Approximate values from a learned model for known or invented materials (not first-principles results):

When SrPd6Zr6 (space group Immm) is calculated with ML-r2SCAN meta-GGA, the heat of formation is -0.57 eV per atom. When BeZn2CdAs4 (space group P21/c) is calculated with ML-r²SCAN+rVV10, the heat of formation is -0.15 eV per atom.